Machine-learning estimates, not calculations

Compound; Method; Remark; Work of separation [J/m²]
I-42d AgAlTe2(101) on F-43m BeSe(110); surrogate r2SCAN+rVV10; -; 0.22
Mo(110) on RhSi(110) (FeSi structure); surrogate r2SCAN+rVV10; this method has passed no lab check, and failed one on pairs that react; 4.04
P6/mmm LaZn5(11-21) on R-3m PtCoO2(0001); surrogate r2SCAN+rVV10; -; 4.89
Zr2InN(0001)/NbGe2(0001); surrogate r2SCAN+rVV10; -; 4.19